# Learned estimates of DFT results for possibly hypothetical materials

Q: What does ML-r2SCAN+rVV10 give for single-layer BiOI on a Zn (10$\bar{1}$0) electrode?
A: The unrelaxed work of separation is 0.3 J/m².

Task: estimate the ML-r2SCAN+rVV10 result for single-layer MoSSe (S side down) on a HfN (100) electrode.
Answer: unrelaxed work of separation 1.7 J/m²

Task: estimate the ML-r2SCAN+rVV10 result for single-layer MoSSe (S side down) on a Zr (10$\bar{1}$0) electrode.
Answer: unrelaxed work of separation 3.7 J/m²

Task: estimate the ML-r2SCAN+rVV10 result for single-layer PdSe$_{2}$ on a NbS$_{2}$ electrode.
Answer: unrelaxed work of separation 0.3 J/m²

Q: What does ML-r2SCAN+rVV10 give for single-layer MoSSe (S side down) on an Al (100) electrode?
A: The unrelaxed work of separation is 0.5 J/m².

Task: estimate the ML-r2SCAN+rVV10 result for monolayer PdSe2 on Ti3C2Cl2.
Answer: unrelaxed work of separation 0.2 J/m²

Q: What does ML-r2SCAN+rVV10 give for single-layer BiOCl on a TaC (100) electrode?
A: The unrelaxed work of separation is 0.5 J/m².

Task: estimate the ML-r2SCAN+rVV10 result for single-layer GaTe on a TaSe$_{2}$ electrode.
Answer: unrelaxed work of separation 0.3 J/m²

Task: estimate the ML-r2SCAN+rVV10 result for single-layer HfSe$_{2}$ on a Ti (0001) electrode.
Answer: unrelaxed work of separation 2.3 J/m²

Q: What does ML-r2SCAN+rVV10 give for single-layer GaTe on a NiSi$_{2}$ (111) electrode?
A: The unrelaxed work of separation is 0.3 J/m².

Q: What does ML-r2SCAN+rVV10 give for monolayer SnS2 on Pt(110)?
A: The unrelaxed work of separation is 2.2 J/m².

Task: estimate the ML-r2SCAN+rVV10 result for monolayer WSSe (Se side down) on Cu(110).
Answer: unrelaxed work of separation 0.9 J/m²